# Machine-learning estimates for real and hypothetical materials

We ran ML-r2SCAN+rVV10 on CdAl2S4 (Fd-3m) (remark: without LO-TO splitting) and found that its highest optical phonon frequency at Γ is 450 cm⁻¹.
When Li$_{2}$KCsSe$_{2}$ (P4mm, #99) is calculated with ML-r2SCAN+rVV10 (remark: without LO-TO splitting), the highest optical phonon frequency at Γ is 342 cm⁻¹.